Estimates, from a fitted model

Columns: ML-estimated forbidden gap [eV]; ML-estimated hardness [GPa]; ML-estimated thermal conductivity [W/(m K)]
SrN3 (strontium nitride), 4.2, 2.6, 2.6
Ge2TeO5, 3.8, 5.7, 3.1
BaTb1.94Gd0.06ZnO5 [Pnma, #62], 4.5, 7.8, 1.8
Al1.2Lu0.8O3, 6.7, 15, 9
BaGd2ZrCl4O4, 4.9, 3.4, 1.4
Cs4SbSe2Cl17, 2.7, 0.60, 0.47
Se0.4O0.6, 3.8, 2.5, 2.8
Li0.6Ag1.4SiF6 [C2/m, #12], 5.6, 2.1, 0.9